# Approximate values from a learned model for materials that may not exist (not calculations)

trigonal LiTeTa2S4 (space group P-3m1)
functional: ML-DFT (r2SCAN)
vt: 2.12 km s⁻¹

trigonal cesium palladium chloride Cs6PdCl8 (space group P-31m)
functional: ML-DFT (r2SCAN)
vt: 1.41 km s⁻¹

tetragonal LaScBaZn intermetallic (space group P4mm)
functional: ML-DFT (r2SCAN)
vt: 1.85 km s⁻¹

tetragonal Zr3C2N (space group I4/mmm)
functional: ML-DFT (r2SCAN)
vt: 5.22 km s⁻¹

monoclinic Gd2AlZr6 intermetallic (space group C2/m)
functional: ML-DFT (r2SCAN)
vt: 2.25 km s⁻¹

triclinic magnesium manganese chromium oxide Mg2MnCrO6 (space group P-1)
functional: ML-r2SCAN+U
vt: 4.68 km s⁻¹

TiCrZn4 (space group I4/mcm)
functional: ML-DFT (r2SCAN)
vt: 2.67 km s⁻¹

orthorhombic niobium vanadium boride NbV2B (space group Cmcm)
functional: ML-DFT (r2SCAN)
vt: 4.33 km s⁻¹

CsFeCr4S8 (space group F-43m)
functional: ML-DFT (r2SCAN)
vt: 2.94 km s⁻¹

tetragonal ZrMn4Fe8 intermetallic (space group I4/mmm)
functional: ML-DFT (r2SCAN)
vt: 3.10 km s⁻¹

trigonal Sr2Mn(SO3)3 (space group P312)
functional: ML-r2SCAN+U
vt: 2.45 km s⁻¹

orthorhombic Y3Ga9Al2 intermetallic (space group Immm)
functional: ML-DFT (r2SCAN)
vt: 2.57 km s⁻¹